amorphous Si65Y18Ti17 oxide was studied in ML-r²SCAN (remark: a learned potential made the glass), where its energy of formation equals -3.1 eV/atom.

a-Ge18Se58Si24 was studied in ML-r²SCAN+D3 (remark: a learned potential made the glass), where its energy of formation equals -0.3 eV/atom.

Within ML-r²SCAN, a-Ge0.93La0.07OxNy (N/(N+O) = 0.16) (remark: a learned potential made the glass) is found to have an energy of formation of -1.9 eV/atom.

a-Ga19Se81 was studied in ML-r²SCAN+D3 (remark: a learned potential made the glass), where its energy of formation equals -0.2 eV/atom.

Within ML-r²SCAN, a-Si0.91Sc0.06Y0.03O1.955 (remark: a learned potential made the glass) is found to have an energy of formation of -3.0 eV/atom.

Within ML-r²SCAN, a-Si0.63Ta0.25Mg0.12O2.005 (remark: a learned potential made the glass) is found to have an energy of formation of -2.9 eV/atom.

amorphous Te40Si13Se39S8 was studied in ML-r²SCAN+D3 (remark: a learned potential made the glass), where its energy of formation equals -0.1 eV/atom.

Within ML-r²SCAN, a-Mg0.5Si0.2Al0.2Ta0.1O1.45 (remark: a learned potential made the glass) is found to have an energy of formation of -3.0 eV/atom.

Within ML-r²SCAN, a-Si0.96Sc0.04OxNy (N/(N+O) = 0.05) (remark: a learned potential made the glass) is found to have an energy of formation of -2.8 eV/atom.

a-As25Ge13Sb20Te42 was studied in ML-r²SCAN+D3 (remark: a learned potential made the glass), where its energy of formation equals 0.1 eV/atom.

Within ML-r²SCAN, amorphous Te57Ti32Al11 oxide (remark: a learned potential made the glass) is found to have an energy of formation of -2.0 eV/atom.

a-As12Ge24S64 was studied in ML-r²SCAN+D3 (remark: a learned potential made the glass), where its energy of formation equals -0.2 eV/atom.

amorphous Al52Si48 oxynitride with 40% N was studied in ML-r²SCAN (remark: a learned potential made the glass), where its energy of formation equals -2.2 eV/atom.

a-Ga15Ge4Se81 was studied in ML-r²SCAN+D3 (remark: a learned potential made the glass), where its energy of formation equals -0.2 eV/atom.

a-Ga26Ge28Se46 was studied in ML-r²SCAN+D3 (remark: a learned potential made the glass), where its energy of formation equals -0.3 eV/atom.

amorphous Si88Al12 oxynitride with 24% N was studied in ML-r²SCAN (remark: a learned potential made the glass), where its energy of formation equals -2.4 eV/atom.

Within ML-r²SCAN+D3, a-Ga26Ge31Sb12Te31 (remark: a learned potential made the glass) is found to have an energy of formation of -0.1 eV/atom.

a-Al11Ge36Te53 was studied in ML-r²SCAN+D3 (remark: a learned potential made the glass), where its energy of formation equals 0.0 eV/atom.

Within ML-r²SCAN, amorphous La43Si35Mg22 oxide (remark: a learned potential made the glass) is found to have an energy of formation of -3.3 eV/atom.

Within ML-r²SCAN, a-Si0.57La0.3Ti0.13OxNy (N/(N+O) = 0.29) (remark: a learned potential made the glass) is found to have an energy of formation of -2.6 eV/atom.

a-Ge40Se38Si22 was studied in ML-r²SCAN+D3 (remark: a learned potential made the glass), where its energy of formation equals -0.1 eV/atom.

amorphous Sb62Ta38 oxide was studied in ML-r²SCAN (remark: a learned potential made the glass), where its energy of formation equals -2.1 eV/atom.

a-Ti0.54Si0.46OxNy (N/(N+O) = 0.33) was studied in ML-r²SCAN (remark: a learned potential made the glass), where its energy of formation equals -2.3 eV/atom.

Within ML-r²SCAN, a-Sc0.55Si0.45OxNy (N/(N+O) = 0.22) (remark: a learned potential made the glass) is found to have an energy of formation of -2.9 eV/atom.